Estimated by a model fitted to DFT

| Crystal | Functional | Interfacial work of separation [J/m^2] |
|---|---|---|
| Fm-3m K2Te(111) on Pm-3m BaZrO3(100) | surrogate r2SCAN+rVV10 | 0.5 |
| V$_3$Sn(100) (Pm$\bar{3}$n) on LaPb$_3$(111) (Pm$\bar{3}$m) | surrogate r2SCAN+rVV10 | 1.9 |